Crystal	Symmetry	Theory	Optical dielectric constant (imaginary part, 633 nm)
HfZrZn	#69	ML-DFT-r2SCAN	21.5